A fitted model's guesses for possibly hypothetical materials (not first-principles results)

We ran ML-r²SCAN+rVV10 with HSE06 band edges on ML GaTe on a Ru (112̄0) electrode (remark: this method failed a lab check) and found that its Schottky barrier Φn is 0.9 eV.